Y2Rh2In in C2/c, no. 15
functional: ML-DFT-r2SCAN
formation energy per atom: -0.8 eV per atom